Surrogate-model predictions

formula  method  remark  work of separation [J/m²]
film of calcium iodide (0001) (P-3m1) on aluminum tantalate (001) (Pbcn)  ML-estimated r2SCAN+rVV10  -  0.24
film of trivanadium silicide (100) (Pm-3n) on TiGa3(101) (I4/mmm)  ML-estimated r2SCAN+rVV10  -  3.64
film of lanthanum(100) (Fm-3m) on TaRuSb(100) (F-43m)  ML-estimated r2SCAN+rVV10  this method failed a lab check: work of separation  2.54
film of platinum ditelluride (0001) (P-3m1) on sodium hydride (100) (Fm-3m)  ML-estimated r2SCAN+rVV10  this method failed a lab check: work of separation  0.29
film of beryllium(0001) (P63/mmc) on Ag2BaGeS4(001) (I-42m)  ML-estimated r2SCAN+rVV10  this method failed a lab check: work of separation  0.65
film of NdPt2(110) (Fd-3m) on SiGe(110) (F-43m)  ML-estimated r2SCAN+rVV10  this method failed a lab check: work of separation  2.99
film of niobium-tin(110) (Pm-3n) on Mo3Te4(01-12) (R-3)  ML-estimated r2SCAN+rVV10  -  2.63
film of Cu3Sn(021) (Pmmn) on PdHg(110) (P4/mmm)  ML-estimated r2SCAN+rVV10  -  1.99
film of cadmium sulfide (110) (F-43m) on cesium auride (100) (Pm-3m)  ML-estimated r2SCAN+rVV10  -  0.73
film of germanium(100) (Fd-3m) on bismuth oxyselenide (112) (I4/mmm)  ML-estimated r2SCAN+rVV10  -  0.9
I4/m Nb5Te4(110) on P42/mnm MgF2(100)  ML-estimated r2SCAN+rVV10  this method failed a lab check: work of separation  0.35
I41/amd YPO4(110) on R-3m Bi2Te3(0001)  ML-estimated r2SCAN+rVV10  -  0.21